These calculated values have been blurred a little, so none is exact.

For As on Si's site next to Zn on Si's site in diamond cubic Si (Fd-3m), the transition level ε(0/1-) measured from the VBM at the approximate r2SCAN level of theory is 0.7 eV.
In the case of a pair made of a Mg-for-Hf substitution and a Nb-for-Hf substitution (Mg_Hf–Nb_Hf) in baddeleyite-type HfO₂ (remark: the host may rearrange around Mg_Hf–Nb_Hf(+1)), the transition level ε(1+/1-) measured from the VBM from approximate PBE0 is 2.3 eV.
Q: What is the approximate HSE06 transition level ε(2+/1+) measured from the VBM for Cl on O's site next to N on O's site in beta-Ga2O3 (C2/m)? A: 1.27 eV.
In this work, the transition level ε(0/1-) measured from the VBM for the N vacancy (V_N) in wurtzite GaN (remark: at or just beyond a band edge in HSE06) at the approximate HSE06 level is 2.6 eV.
Applied to the Al vacancy (V_Al) in alpha-Al₂O₃ (remark: v_Al can rearrange into a lower defect), approximate r2SCAN gives the transition level ε(1-/2-) measured from the VBM as 1.26 eV.
Approximate HSE06 predicts the transition level ε(1-/2-) measured from the VBM for a pair made of a Ca-for-Al substitution and a Ti-for-Al substitution (Ca_Al–Ti_Al) in α-Al₂O₃ (R3̄c, no. 167) to be about 6.80 eV.
In approximate HSE06, the transition level ε(4+/3+) measured from the VBM associated with a pair made of a F-for-O substitution and a N-for-O substitution (F_O–N_O) in monoclinic InGaZnO₄ (P2/m, no. 10, ordered arrangement of the alloy atoms) (remark: F_O–N_O(+4) may not be converged) is 0.39 eV.
[approximate HSE06] The transition level ε(1-/3-) measured from the VBM for a pair made of a Mg-for-Si substitution and a P-for-Si substitution (Mg_Si–P_Si) in low quartz (SiO₂) (remark: the host may rearrange around Mg_Si–P_Si(-3); Mg_Si–P_Si(-3) may not be converged) is 7.49 eV.
